Estimated by a model fitted to DFT

beta-silicon carbide, $\mathrm{B_{C}}$–$\mathrm{Zn_{Si}}$ center / estimated HSE06 / binding energy of the complex (neutral defects, energy cost of separating the pair): 1.51 eV
monoclinic zirconia (P2$_{1}$/c), $\mathrm{Sr_{Zr}}$–$\mathrm{N_{i}}$ center / estimated HSE06 / binding energy of the complex (($\mathrm{Sr_{Zr}}$–$\mathrm{N_{i}}$)$^{3+}$ from $\mathrm{Sr_{Zr}}^{0}$ + $\mathrm{N_{i}}^{3+}$, energy cost of separating the pair): 0.95 eV
monoclinic HfO2 (P21/c), Ag on Hf's site next to Sn on Hf's site / estimated HSE06 / binding energy of the complex (Fermi level at the host's own trapped hole's level, energy cost of separating the pair): 0.09 eV
B1 magnesium oxide, $\mathrm{K_{Mg}}$–$\mathrm{O_{i}}$ center / estimated HSE06 / binding energy of the complex (($\mathrm{K_{Mg}}$–$\mathrm{O_{i}}$)$^{-}$ from $\mathrm{K_{Mg}}^{-}$ + $\mathrm{O_{i}}^{0}$, energy cost of separating the pair): 0.42 eV
beta-gallium oxide, $\mathrm{F_{O}}$–$\mathrm{Sc_{Ga}}$ center / ML-estimated HSE06 / binding energy of the complex (Fermi level at the host's own trapped hole's level, energy cost of separating the pair): 0.08 eV
silicon-I, $\mathrm{Mn_{i}}$–$\mathrm{O_{i}}$ center / ML-HSE06 / binding energy of the complex (($\mathrm{Mn_{i}}$–$\mathrm{O_{i}}$)$^{+}$ from $\mathrm{Mn_{i}}^{+}$ + $\mathrm{O_{i}}^{0}$, energy cost of separating the pair): 0.83 eV
zinc-blende Si$_{0.5}$Ge$_{0.5}$, $\mathrm{Ga_{Si}}$–$\mathrm{Cr_{i}}$ center, ordered alloy / ML-predicted HSE06 / binding energy of the complex (($\mathrm{Ga_{Si}}$–$\mathrm{Cr_{i}}$)$^{0}$ from $\mathrm{Ga_{Si}}^{-}$ + $\mathrm{Cr_{i}}^{+}$, energy cost of separating the pair): 0.48 eV
c-indium oxide, $\mathrm{Re_{In}}$–$\mathrm{S_{O}}$ center / estimated HSE06 / binding energy of the complex (($\mathrm{Re_{In}}$–$\mathrm{S_{O}}$)$^{+}$ from $\mathrm{Re_{In}}^{+}$ + $\mathrm{S_{O}}^{0}$, energy cost of separating the pair): 0.33 eV
2H-MoS2 (P63/mmc), Ag on Mo's site next to Nb on Mo's site / surrogate HSE06 / binding energy of the complex (($\mathrm{Ag_{Mo}}$–$\mathrm{Nb_{Mo}}$)$^{2-}$ from $\mathrm{Ag_{Mo}}^{-}$ + $\mathrm{Nb_{Mo}}^{-}$, energy cost of separating the pair): -0.29 eV
alpha-quartz GeO2 (P3121), Nb on Ge's site next to interstitial Be / ML-estimated HSE06 / binding energy of the complex (($\mathrm{Nb_{Ge}}$–$\mathrm{Be_{i}}$)$^{2+}$ from $\mathrm{Nb_{Ge}}^{0}$ + $\mathrm{Be_{i}}^{2+}$, energy cost of separating the pair): 0.33 eV
sphalerite zinc telluride, $\mathrm{Cd_{Zn}}$–$\mathrm{P_{Te}}$ center / ML-estimated HSE06 / binding energy of the complex (E$_{F}$ at midgap, energy cost of separating the pair): 0.16 eV
diamond (carbon), $\mathrm{F_{i}}$–$\mathrm{Fe_{i}}$ center / ML-estimated HSE06 / binding energy of the complex (E$_{F}$ at the CBM, energy cost of separating the pair): 0.35 eV
wurtzite zinc oxide, $\mathrm{H_{i}}$–$\mathrm{Li_{i}}$ center / surrogate HSE06 / binding energy of the complex (($\mathrm{H_{i}}$–$\mathrm{Li_{i}}$)$^{2+}$ from $\mathrm{H_{i}}^{+}$ + $\mathrm{Li_{i}}^{+}$, energy cost of separating the pair): -0.34 eV
zinc-blende gallium arsenide (F$\bar{4}$3m), $\mathrm{Re_{Ga}}$–$\mathrm{Se_{As}}$ center / ML-predicted HSE06 / binding energy of the complex (($\mathrm{Re_{Ga}}$–$\mathrm{Se_{As}}$)$^{+}$ from $\mathrm{Re_{Ga}}^{0}$ + $\mathrm{Se_{As}}^{+}$, energy cost of separating the pair): 0.3 eV
zircon (ZrSiO$_{4}$), $\mathrm{La_{Si}}$–$\mathrm{Nb_{Si}}$ center / estimated HSE06 / binding energy of the complex (E$_{F}$ at midgap, energy cost of separating the pair): 0.49 eV
h-BN (P63/mmc), Cl on N's site next to Zr on B's site / ML-predicted HSE06 / binding energy of the complex (E$_{F}$ at the VBM, energy cost of separating the pair): -0.85 eV